Estimated by a model fitted to DFT

We ran ML-r2SCAN+rVV10 on hexagonal ZnO(0001)A on top of hexagonal InGaO3(0001) and found that its ideal work of separation is 1.86 J m-2. When the YF3(111)/Ti(0001) interface is calculated with ML-r2SCAN+rVV10 (remark: this method failed a lab check: a work of adhesion's change between two substrates), the ideal work of separation is 1.34 J m-2. We ran ML-r2SCAN+rVV10 on Pbcn Mo2C(101) on P4/mmm TiAlN2(001) [rock salt (100)] and found that its ideal work of separation is 4.04 J m-2. When Pm-3m YPt3(100) on C2/m Al2O3(100) is calculated with ML-r2SCAN+rVV10 (remark: this method failed a lab check: work of separation), the ideal work of separation is 0.86 J m-2. We ran ML-r2SCAN+rVV10 on the MoN(10−10)/Pb(111) interface (remark: this method has passed no lab check, and failed one on pairs that react) and found that its ideal work of separation is 0.98 J m-2. When cubic FeRh(100) on top of monoclinic Ni3Sn4(100) is calculated with ML-r2SCAN+rVV10, the ideal work of separation is 3.77 J m-2. We ran ML-r2SCAN+rVV10 on α-Pt2Si(112) on top of cubic YZn(110) and found that its ideal work of separation is 3.32 J m-2. When fcc Co(100) on top of hexagonal MnAs(10-10) is calculated with ML-r2SCAN+rVV10, the ideal work of separation is 2.75 J m-2. When I4/m Ba2CaWO6(110) on P-4m2 InGaAs2(100) [zincblende (110)] is calculated with ML-r2SCAN+rVV10, the ideal work of separation is 0.77 J m-2. When Y(0001) on LaScO3(010) (orthorhombic perovskite structure) is calculated with ML-r2SCAN+rVV10 (remark: this method failed a lab check: a work of adhesion's change between two substrates), the ideal work of separation is 2.31 J m-2. We ran ML-r2SCAN+rVV10 on cubic YPd3(111) on top of trigonal TiTe2(0001) and found that its ideal work of separation is 1.48 J m-2. We ran ML-r2SCAN+rVV10 on cubic Fe(110) on top of cubic AlAs(110) (remark: this method failed a lab check: work of separation) and found that its ideal work of separation is 2.29 J m-2. We ran ML-r2SCAN+rVV10 on tetragonal Si3Ge(110) [diamond structure (100)] on top of tetragonal Ga2AsP(001) [zincblende (100)] and found that its ideal work of separation is 2.47 J m-2. We ran ML-r2SCAN+rVV10 on Im-3m Cr(100) on Pm-3m BaNbO3(100) and found that its ideal work of separation is 3.34 J m-2. When NiAl(110) on Mo2B(101) (CuAl2 structure) is calculated with ML-r2SCAN+rVV10 (remark: this method has passed no lab check, and failed one on pairs that react), the ideal work of separation is 3.67 J m-2. We ran ML-r2SCAN+rVV10 on hexagonal MoSe2(0001) on top of perovskite LaLuO3(100) and found that its ideal work of separation is 0.47 J m-2. We ran ML-r2SCAN+rVV10 on hexagonal BeO(11-20) on top of rhombohedral Y6WO12(10-11) and found that its ideal work of separation is 1.5 J m-2. When rhombohedral Ni3C(01-12) on top of tetragonal CuGaSe2(101) is calculated with ML-r2SCAN+rVV10 (remark: this method failed a lab check: work of separation), the ideal work of separation is 2.1 J m-2. We ran ML-r2SCAN+rVV10 on Fddd TiGe2(010) on Pnnm CaBr2(110) (remark: this method failed a lab check: work of separation) and found that its ideal work of separation is 0.37 J m-2. When β′-TaRu(101) on top of CsCl-type TbZn(110) is calculated with ML-r2SCAN+rVV10, the ideal work of separation is 3.32 J m-2. When Bi(0001) on LiCl(110) (rock salt structure) is calculated with ML-r2SCAN+rVV10 (remark: this method failed a lab check: a work of adhesion's change between two substrates), the ideal work of separation is 0.21 J m-2. When I-42d CuAlS2(110) on Fm-3m BaF2(110) is calculated with ML-r2SCAN+rVV10, the ideal work of separation is 0.74 J m-2. When monoclinic HgCdO2(11-1) on top of trigonal TiS2(0001) is calculated with ML-r2SCAN+rVV10, the ideal work of separation is 0.48 J m-2. We ran ML-r2SCAN+rVV10 on cubic MgAg(111) on top of cubic GaAs(110) (remark: this method failed a lab check: work of separation) and found that its ideal work of separation is 1.23 J m-2. We ran ML-r2SCAN+rVV10 on cubic NiAl(110) on top of rhombohedral NaTmS2(10-14) (remark: this method failed a lab check: work of separation) and found that its ideal work of separation is 1 J m-2. When P-6m2 ZrTe(10-11) on F-43m NiMnSb(111) is calculated with ML-r2SCAN+rVV10, the ideal work of separation is 2.57 J m-2. When R-3m Bi(01-15) on P63/mmc SrAgP(0001) is calculated with ML-r2SCAN+rVV10 (remark: this method failed a lab check: work of separation), the ideal work of separation is 1.14 J m-2. When body-centered tetragonal In(110) on top of rock-salt HoN(100) is calculated with ML-r2SCAN+rVV10 (remark: this method failed a lab check: work of separation), the ideal work of separation is 1.22 J m-2. When Fm-3m NaH(100) on F-43m InSb(100) is calculated with ML-r2SCAN+rVV10, the ideal work of separation is 0.44 J m-2. We ran ML-r2SCAN+rVV10 on orthorhombic AlO2H(100) on top of rhombohedral LaAlO3(11-20) and found that its ideal work of separation is 1.33 J m-2. We ran ML-r2SCAN+rVV10 on orthorhombic Ag2BaSnSe4(010) on top of ε-ZnO2H2(010) and found that its ideal work of separation is 0.75 J m-2. We ran ML-r2SCAN+rVV10 on cubic DyH2(111) on top of M'-GdTaO4(001) (remark: this method failed a lab check: work of separation) and found that its ideal work of separation is 1.28 J m-2.